Estimates for ideal, clean interfaces

YSi(010)–Cu$_{3}$Au(111) interface by estimated r2SCAN+rVV10 (remark: this method has passed no lab check, and failed one on pairs that react) => work of interfacial separation per unit area 2.64 J/m^2